Within ML-r²SCAN with HSE06's shift, a-Sb14Se25Te61 (remark: a learned potential made the glass; this method failed a lab check) is found to have an estimated Tauc bandgap E_g of 0.61 eV.
Within ML-r²SCAN with HSE06's shift, a-Se27Si28Te45 (remark: a learned potential made the glass; this method failed a lab check) is found to have an estimated Tauc bandgap E_g of 1.35 eV.
a-Si0.75La0.1Ba0.08K0.07O1.765 was studied in ML-r²SCAN with HSE06's shift (remark: a learned potential made the glass; this method failed a lab check), where its estimated Tauc bandgap E_g equals 6.50 eV.
Within ML-r²SCAN with HSE06's shift, a-As17S11Sb31Si41 (remark: a learned potential made the glass; this method failed a lab check) is found to have an estimated Tauc bandgap E_g of 0.65 eV.
Within ML-r²SCAN with HSE06's shift, amorphous Mg38Ga32Sr30 oxide (remark: a learned potential made the glass; this method failed a lab check) is found to have an estimated Tauc bandgap E_g of 3.94 eV.
Within ML-r²SCAN with HSE06's shift, a-Ga0.93Sr0.07OxNy (N/(N+O) = 0.35) (remark: a learned potential made the glass; this method failed a lab check) is found to have an estimated Tauc bandgap E_g of 2.85 eV.
Within ML-r²SCAN with HSE06's shift, a-Ge44S27Sb29 (remark: a learned potential made the glass; this method failed a lab check) is found to have an estimated Tauc bandgap E_g of 0.35 eV.
a-Si0.77P0.14Ti0.09O2.07 was studied in ML-r²SCAN with HSE06's shift (remark: a learned potential made the glass; this method failed a lab check), where its estimated Tauc bandgap E_g equals 4.92 eV.
a-Al0.75K0.25OxNy (N/(N+O) = 0.16) was studied in ML-r²SCAN with HSE06's shift (remark: a learned potential made the glass; this method failed a lab check), where its estimated Tauc bandgap E_g equals 4.47 eV.
Within ML-r²SCAN with HSE06's shift, amorphous Mg61Ge39 oxynitride with 8% N (remark: a learned potential made the glass; this method failed a lab check) is found to have an estimated Tauc bandgap E_g of 3.93 eV.
amorphous Si24Sn61Se15 was studied in ML-r²SCAN with HSE06's shift (remark: a learned potential made the glass; this method failed a lab check), where its estimated Tauc bandgap E_g equals 0.30 eV.
Within ML-r²SCAN with HSE06's shift, a-Se19Sr12Te69 (remark: a learned potential made the glass; this method failed a lab check) is found to have an estimated Tauc bandgap E_g of 0.73 eV.
a-Ti0.74Si0.15Nb0.11O2.055 was studied in ML-r²SCAN with HSE06's shift (remark: a learned potential made the glass; this method failed a lab check), where its estimated Tauc bandgap E_g equals 4.12 eV.
Within ML-r²SCAN with HSE06's shift, a-Si0.47Hf0.25Y0.15Mg0.13OxNy (N/(N+O) = 0.2) (remark: a learned potential made the glass; this method failed a lab check) is found to have an estimated Tauc bandgap E_g of 4.71 eV.
a-Si0.51B0.4P0.09O1.845 was studied in ML-r²SCAN with HSE06's shift (remark: a learned potential made the glass; this method failed a lab check), where its estimated Tauc bandgap E_g equals 8.07 eV.
Within ML-r²SCAN with HSE06's shift, a-Sn0.64Hf0.3Zn0.06O1.94 (remark: a learned potential made the glass; this method failed a lab check) is found to have an estimated Tauc bandgap E_g of 3.06 eV.
Within ML-r²SCAN with HSE06's shift, a-Ge26P44Te30 (remark: a learned potential made the glass; this method failed a lab check) is found to have an estimated Tauc bandgap E_g of 0.46 eV.
a-Ge0.75Hf0.25O2 was studied in ML-r²SCAN with HSE06's shift (remark: a learned potential made the glass; this method failed a lab check), where its estimated Tauc bandgap E_g equals 4.88 eV.
Within ML-r²SCAN with HSE06's shift, amorphous Si84Ir16 oxide (remark: a learned potential made the glass; this method failed a lab check) is found to have an estimated Tauc bandgap E_g of 5.12 eV.
Within ML-r²SCAN with HSE06's shift, a-La0.51Al0.35Sr0.14OxNy (N/(N+O) = 0.16) (remark: a learned potential made the glass; this method failed a lab check) is found to have an estimated Tauc bandgap E_g of 3.74 eV.
Within ML-r²SCAN with HSE06's shift, a-La0.61Hf0.3Bi0.09O1.65 (remark: a learned potential made the glass; this method failed a lab check) is found to have an estimated Tauc bandgap E_g of 4.22 eV.
Within ML-r²SCAN with HSE06's shift, a-In31Sc59Se10 (remark: a learned potential made the glass; this method failed a lab check) is found to have an estimated Tauc bandgap E_g of 2.34 eV.
Within ML-r²SCAN with HSE06's shift, a-Si0.65Ca0.35OxNy (N/(N+O) = 0.16) (remark: a learned potential made the glass; this method failed a lab check) is found to have an estimated Tauc bandgap E_g of 5.74 eV.
Within ML-r²SCAN with HSE06's shift, a-La0.37Al0.37Hf0.26O1.63 (remark: a learned potential made the glass; this method failed a lab check) is found to have an estimated Tauc bandgap E_g of 5.70 eV.